Estimates, from a fitted model

For each compound: ML-estimated band-gap energy [electron-volts]; ML-estimated bulk modulus [GPa]
Y$_{3}$CuGeS$_{7}$ = 2.50 72
AlInTeBr$_{4}$ = 2.91 12.5
Mg$_{2}$Nb$_{3}$Bi$_{2}$S$_{12}$ = 1.28 47.0
Cs$_{2}$SnBr$_{2.26}$Cl$_{3.74}$ = 3.83 10.5
Eu$_{2}$MnSi$_{2}$S$_{6}$O = 2.54 51
Ca$_{2}$Y$_{3}$MgAs$_{5}$ = 1.07 60
CdTeBi$_{0.006}$Sb$_{0.004}$ = 1.47 40.8
PbSe$_{0.92}$S$_{0.08}$ = 0.23 52
Cs$_{0.6}$Tl$_{0.4}$H$_{3}$S$_{2}$O$_{6}$ = 4.96 17.3
CuSbPbS1.66Se1.34 = 1.04 36.4
Al$_{0.73}$Ga$_{0.27}$As$_{0.56}$Sb$_{0.44}$ = 1.48 66
GaSnSbSe = 0.52 41.0
CsGe2.5Se2.5BO12 = 4.97 41.9
triclinic AgPd$_{3}$GaS$_{5}$ [P1] = 1.39 79
CoV4Se8 = 0.33 68
Ga$_{2.5}$Ge$_{0.5}$O$_{4}$ = 4.46 161
KZn4B0.6Al2.4O9 = 3.43 91
tetragonal Ba$_{2}$TiCu$_{2}$O$_{4}$ [P4$_{2}$/mcm] = 2.38 83
Cu$_{2}$SiHgSe$_{4}$ = 1.26 68
Al3Cu0.03Ag0.97As2Se2 = 2.12 67
tetragonal Pb$_{0.4}$Ca$_{0.3}$Sr$_{0.3}$W$_{0.1}$Mo$_{0.9}$O$_{4}$ [I4$_{1}$/a] = 3.63 73
Sr$_{3}$Bi$_{2}$TeO$_{9}$ = 2.56 107
Tb4GaAsS9 = 2.29 68
CsNa$_{5}$O$_{3}$ = 3.06 42.5
MnIn$_{2}$PbSe$_{5}$ = 1.38 35.4
LiSe2Tl = 1.41 31.8
K0.4Cs1.6Se = 2.96 14.5
Na$_{2}$Al$_{2}$SiSe$_{6}$ = 3.30 23.8
Ca$_{1.95}$Eu$_{0.05}$ZnAs$_{2}$ = 1.41 53
OsBr0.32Cl3.68 = 1.31 14.4
Ba$_{2}$CrNiO$_{6}$ = 1.20 109
ScTl$_{0.96}$Cu$_{0.04}$Te$_{2}$ = 0.61 34.6